Approximate values from a learned model for possibly hypothetical materials.

amorphous Hf55Zr28Ti17 oxide
functional: ML-r2SCAN+rVV10
remark: a learned potential made the glass
density: 7.51 g cm⁻³

amorphous In73Ga18Hf9 oxide
functional: ML-r2SCAN+rVV10
remark: a learned potential made the glass
density: 6.90 g cm⁻³

Si3Se2 glass
functional: ML-r2SCAN+rVV10
remark: a learned potential made the glass
density: 3.16 g cm⁻³

Si35Al2.2O41.4N21.3 glass
functional: ML-r2SCAN+rVV10
remark: a learned potential made the glass
density: 2.60 g cm⁻³

Bi-doped SrO glass (11 cation % Bi)
functional: ML-r2SCAN+rVV10
remark: a learned potential made the glass
density: 4.96 g cm⁻³

Si-Zn-B-O glass (cation ratio Si:Zn:B = 51:34:15)
functional: ML-r2SCAN+rVV10
remark: a learned potential made the glass
density: 3.04 g cm⁻³

amorphous Ba42Ni58
functional: ML-r2SCAN meta-GGA
remark: a learned potential made the glass
density: 5.54 g cm⁻³

Al-Zr-Nb-O glass (cation ratio Al:Zr:Nb = 53:25:22)
functional: ML-r2SCAN+rVV10
remark: a learned potential made the glass
density: 4.29 g cm⁻³